Estimates for ideal, clean interfaces

cubic ZrB12(110) on an orthorhombic GdGaO3(100) substrate by surrogate r2SCAN+rVV10 (remark: this method failed a lab check: work of separation) => ideal work of separation (W_sep) 2.32 J m⁻²
Fd-3m ZrMo2(111) on R-3 La4Ti3O12(0001) by surrogate r2SCAN+rVV10 (remark: this method failed a lab check: work of separation) => ideal work of separation (W_sep) 2.52 J m⁻²
Im-3m Mo(110) on P42/mnm MoO2(101) by surrogate r2SCAN+rVV10 => ideal work of separation (W_sep) 3.34 J m⁻²
cubic MgAu(110) on a tetragonal NbP(103) substrate by surrogate r2SCAN+rVV10 => ideal work of separation (W_sep) 1.76 J m⁻²
P-6m2 WC(10-11) on I-43d Cu15Si4(110) by surrogate r2SCAN+rVV10 => ideal work of separation (W_sep) 3.92 J m⁻²
trigonal Te(10-10) on a tetragonal CuAlTe2(110) substrate by surrogate r2SCAN+rVV10 => ideal work of separation (W_sep) 0.44 J m⁻²
LiCl(110) covered by Al3Sc(111) by surrogate r2SCAN+rVV10 (remark: this method failed a lab check: a work of adhesion's change between two substrates) => separation work 0.53 J m⁻²
cubic Cu(111) on a tetragonal MoO2(100) substrate by surrogate r2SCAN+rVV10 => ideal work of separation (W_sep) 1 J m⁻²
P21/c TaON(111) on P4mm BaTiO3(100) by surrogate r2SCAN+rVV10 => ideal work of separation (W_sep) 1.35 J m⁻²
Pnnm NiSb2(010) on Fm-3m LaN(100) by surrogate r2SCAN+rVV10 (remark: this method failed a lab check: work of separation) => ideal work of separation (W_sep) 1.11 J m⁻²
AlN(11−20) covered by Ag(001) by surrogate r2SCAN+rVV10 (remark: this method failed its lab check) => separation work 1.19 J m⁻²
cubic YPd3(100) on a tetragonal Ba2CaWO6(110) substrate by surrogate r2SCAN+rVV10 (remark: this method failed a lab check: work of separation) => ideal work of separation (W_sep) 2.16 J m⁻²
cubic Nb3Sn(100) on a cubic YB12(100) substrate by surrogate r2SCAN+rVV10 => ideal work of separation (W_sep) 5.13 J m⁻²
hexagonal Pd2Si(0001) on a hexagonal Zr3Al3C5(0001) substrate by surrogate r2SCAN+rVV10 => ideal work of separation (W_sep) 2.92 J m⁻²
Pm-3m TmAu(100) on P63/mmc NiAs(10-10) by surrogate r2SCAN+rVV10 => ideal work of separation (W_sep) 2.93 J m⁻²
trigonal Ag2F(10-10) on a tetragonal TiAl(101) substrate by surrogate r2SCAN+rVV10 => ideal work of separation (W_sep) 3.2 J m⁻²